{"compound": "interface between RuB2 and 6H-SiC(000-1)", "method": "ML-r2SCAN with HSE06 band edges", "remark": "this method failed a lab check", "Schottky barrier height for electrons [eV]": 1.00}
{"compound": "PdZn on BP(001)", "method": "ML-r2SCAN with HSE06 band edges", "remark": "this method failed a lab check", "Schottky barrier height for electrons [eV]": 1.29}
{"compound": "interface between YIr and ZnS(110)", "method": "ML-r2SCAN with HSE06 band edges", "remark": "this method failed a lab check", "Schottky barrier height for electrons [eV]": 0.99}
{"compound": "interface between WP2 and Si(111), with Pt segregation", "method": "ML-r2SCAN with HSE06 band edges", "remark": "this method failed a lab check", "Schottky barrier height for electrons [eV]": 0.62}
{"compound": "interface between LaGa2 and β-Ga2O3(010)", "method": "ML-r2SCAN with HSE06 band edges", "remark": "this method failed a lab check", "Schottky barrier height for electrons [eV]": 0.14}
{"compound": "IrGe on SiGe(001)", "method": "ML-r2SCAN with HSE06 band edges", "remark": "this method failed a lab check", "Schottky barrier height for electrons [eV]": 0.83}
{"compound": "interface between Hf2Cu and Si(110), with Ti segregation", "method": "ML-r2SCAN with HSE06 band edges", "remark": "this method failed a lab check", "Schottky barrier height for electrons [eV]": 0.34}
{"compound": "interface between HfAl3 and Si(111)", "method": "ML-r2SCAN with HSE06 band edges", "remark": "this method failed a lab check", "Schottky barrier height for electrons [eV]": 0.43}